Task: estimate the ML model of a learned potential result for non-crystalline Si₀.₇₃Al₀.₂₁La₀.₀₆O₁.₈₆₅.
Answer: mass density (ρ) 2.53 g/cm³

Task: estimate the ML-r²SCAN+rVV10 result for the (001) surface of AgHgSeBr [Pmma].
Answer: surface energy γ 0.26 J m⁻²